| formula | symmetry | functional | result |
|---|---|---|---|
| CsRb2MgF5 | Immm | ML-r2SCAN meta-GGA | estimated V(dE_g/dV) -5.40 eV |
| O12Si3Zn5 | #88 | ML-r2SCAN+U shifted to the HSE06 gap | theoretical maximum power conversion efficiency of a 0.5 μm thick solar cell from direct absorption 0.1 % |